Predictions of a model fitted to DFT.

* TiAl(101) in contact with KBr(110): ML-r2SCAN+rVV10 with HSE06 band edges electron barrier 1.4 eV
* Ni(001) in contact with MoB(112): ML-r2SCAN+rVV10 (remark: this method failed a lab check) work of separation 4.7 J/m²